Machine-learning estimates, not calculations

We ran estimated r²SCAN+rVV10 on P21/m Ta2Se3(10-1) on Fm-3m TaN(100) and found that its work per unit area to separate the interface into two free surfaces is 1.24 J/m².

When the monoclinic BaBiO3(10-1)/orthorhombic CaCl2(010) interface is calculated with estimated r²SCAN+rVV10, the work per unit area to separate the interface into two free surfaces is 0.8 J/m².

When the cubic Nb3Ge(100)/cubic SrMnO3(100) interface is calculated with estimated r²SCAN+rVV10 (remark: this method failed a lab check: work of separation), the work per unit area to separate the interface into two free surfaces is 4.2 J/m².

We ran estimated r²SCAN+rVV10 on the orthorhombic NiSb2(110)/hexagonal Ti2AlC(0001) interface and found that its work per unit area to separate the interface into two free surfaces is 3.73 J/m².

When the tetragonal TiAl(110)/rhombohedral B13C2(0001) interface is calculated with estimated r²SCAN+rVV10, the work per unit area to separate the interface into two free surfaces is 3.93 J/m².

We ran estimated r²SCAN+rVV10 on the cubic Co(110)/cubic PbS(111) interface (remark: this method failed a lab check: work of separation) and found that its work per unit area to separate the interface into two free surfaces is 2.03 J/m².

We ran estimated r²SCAN+rVV10 on AgMg(110) on In2O3(0001) (corundum structure) (remark: this method failed a lab check: a work of adhesion's change between two substrates) and found that its reversible work per unit area to separate the interface into two free surfaces is 2.42 J/m².

We ran estimated r²SCAN+rVV10 on the cubic TaN(100)/trigonal Nd2O2Se(0001) interface (remark: this method failed a lab check: work of separation) and found that its work per unit area to separate the interface into two free surfaces is 1.38 J/m².

We ran estimated r²SCAN+rVV10 on the cubic NaF(100)/orthorhombic PbBr2(100) interface and found that its work per unit area to separate the interface into two free surfaces is 0.15 J/m².

When the hexagonal Ti2AlN(0001)/hexagonal BeO(10-10) interface is calculated with estimated r²SCAN+rVV10 (remark: this method failed a lab check: work of separation), the work per unit area to separate the interface into two free surfaces is 1.64 J/m².

When Fm-3m Ir(111) on P63/mmc PdTe(0001) is calculated with estimated r²SCAN+rVV10, the work per unit area to separate the interface into two free surfaces is 3.02 J/m².

When the cubic LaBi(100)/rhombohedral SrCN2(01-12) interface is calculated with estimated r²SCAN+rVV10 (remark: this method failed a lab check: work of separation), the work per unit area to separate the interface into two free surfaces is 0.64 J/m².

We ran estimated r²SCAN+rVV10 on the cubic Mo3Ge(100)/cubic RuGe(110) interface (remark: this method failed a lab check: work of separation) and found that its work per unit area to separate the interface into two free surfaces is 3.78 J/m².

We ran estimated r²SCAN+rVV10 on the orthorhombic Ta5B6(010)/tetragonal MoSi2(101) interface and found that its work per unit area to separate the interface into two free surfaces is 4.73 J/m².

When R-3m PtCoO2(0001) on P4/nmm HfSiS(001) is calculated with estimated r²SCAN+rVV10, the work per unit area to separate the interface into two free surfaces is 3.21 J/m².

When Fm-3m NbN(100) on P4/mmm MnIr(110) is calculated with estimated r²SCAN+rVV10, the work per unit area to separate the interface into two free surfaces is 2.96 J/m².

When the cubic Cu(110)/rhombohedral KSmS2(10-14) interface is calculated with estimated r²SCAN+rVV10 (remark: this method failed a lab check: work of separation), the work per unit area to separate the interface into two free surfaces is 1.09 J/m².

When the tetragonal In(101)/rhombohedral Ni3C(01-12) interface is calculated with estimated r²SCAN+rVV10, the work per unit area to separate the interface into two free surfaces is 3.06 J/m².

When the hexagonal Ti2AlC(0001)/cubic ScS(100) interface is calculated with estimated r²SCAN+rVV10, the work per unit area to separate the interface into two free surfaces is 2.53 J/m².

When Pbcn V2C(110) on P4/nmm LaCuOSe(100) is calculated with estimated r²SCAN+rVV10 (remark: this method failed a lab check: work of separation), the work per unit area to separate the interface into two free surfaces is 2.42 J/m².

We ran estimated r²SCAN+rVV10 on the cubic Pd3Sn(110)/hexagonal MoSe2(0001) interface (remark: this method failed a lab check: work of separation) and found that its work per unit area to separate the interface into two free surfaces is 1.33 J/m².

When the hexagonal CdS(0001)A/tetragonal TlInSe2(100) interface is calculated with estimated r²SCAN+rVV10, the work per unit area to separate the interface into two free surfaces is 0.56 J/m².

When the orthorhombic Co2Si(001)/cubic ThGe(100) interface is calculated with estimated r²SCAN+rVV10, the work per unit area to separate the interface into two free surfaces is 2.85 J/m².

We ran estimated r²SCAN+rVV10 on I4/mmm Gd2BiO2(001) on I4/mmm La2BiO2(103) and found that its work per unit area to separate the interface into two free surfaces is 1.66 J/m².

When CuPd(110) deposited on PtSi(210) is calculated with estimated r²SCAN+rVV10 (remark: this method has passed no lab check, and failed one on pairs that react), the reversible work per unit area to separate the interface into two free surfaces is 3 J/m².

We ran estimated r²SCAN+rVV10 on the hexagonal Ti2GaN(10-10)/orthorhombic OsSb2(010) interface (remark: this method failed a lab check: work of separation) and found that its work per unit area to separate the interface into two free surfaces is 1.62 J/m².

We ran estimated r²SCAN+rVV10 on the rhombohedral LaCuO3(01-12)/tetragonal BaWO4(001) interface (remark: this method failed a lab check: work of separation) and found that its work per unit area to separate the interface into two free surfaces is 1.06 J/m².

When the orthorhombic LaScO3(100)/tetragonal PbTiO3(100) interface is calculated with estimated r²SCAN+rVV10, the work per unit area to separate the interface into two free surfaces is 1.94 J/m².

When CuZn(110) on VN(001) (rock salt structure) is calculated with estimated r²SCAN+rVV10 (remark: this method has passed no lab check, and failed one on pairs that react), the reversible work per unit area to separate the interface into two free surfaces is 1.55 J/m².

We ran estimated r²SCAN+rVV10 on the orthorhombic Ru4Si3(001)/cubic PdCu3(100) interface and found that its work per unit area to separate the interface into two free surfaces is 3.7 J/m².

We ran estimated r²SCAN+rVV10 on the rhombohedral Al2O3(01-12)/TiO2(101) (I41/amd) interface and found that its work per unit area to separate the interface into two free surfaces is 1.16 J/m².

We ran estimated r²SCAN+rVV10 on the cubic Ni(111)/monoclinic In2Si2O7(110) interface (remark: this method failed a lab check: work of separation) and found that its work per unit area to separate the interface into two free surfaces is 1.53 J/m².